Estimated by a model fitted to DFT

formula, theory, interfacial work of separation [J m⁻²]
Ru(10-10) [P63/mmc] on IrO2(101) [P42/mnm], estimated r2SCAN+rVV10, 4.21
LiZn(100) [Fd-3m] on Sr(0001) [P63/mmc], estimated r2SCAN+rVV10, 1.06